ML estimates for real and hypothetical materials (not first-principles results)

* Zr5N6 [C2/m], (131) surface: an ML model of the study of adsorption in HSE06+D4 (starting from r2SCAN's structures) HSE06+D4 adsorption energy of oxygen -0.23 eV
* Zr(0001) on In2O3(110) (bixbyite structure): ML-r2SCAN+rVV10 with HSE06 band edges electron injection barrier -0.51 eV
* Y7CdGa16 [Pccn]: ML-r2SCAN modulus of elasticity in shear 49 GPa
* Cs3TlI4 [R-3m], (10-11) surface: ML-r2SCAN+rVV10 valence band maximum below the vacuum level 5.28 eV